Learned estimates of DFT results for known or invented materials.

At the ML-r2SCAN+rVV10 shifted to the HSE06 gap level, CH$_6$N$_2$OSe in P2$_1$/c shows an estimated offset of the absorption onset above the band gap of 0.099 eV.

According to ML-r2SCAN shifted to the HSE06 gap, CuSnTeO6 in P42nm has an estimated offset of the absorption onset above the band gap of 0.103 eV.